Estimates for ideal, clean interfaces

compound & method & work of separation [J/m²] \\
\hline
R-3m RbTmS2(10-14) on C2/c VS4(11-1) & ML-estimated r²SCAN+rVV10 & 0.38 \\
Pm-3m SrMg(110) grown on P6/mmm NdGa2(10-11) & ML-estimated r²SCAN+rVV10 & 1.62 \\
Fd-3m LaPt2(100) on Pnnm CrB4(101) & ML-estimated r²SCAN+rVV10 & 3.09 \\
P-3m1 silver subfluoride (10-10) grown on Fm-3m gadolinium antimonide (100) & ML-estimated r²SCAN+rVV10 & 1.93 \\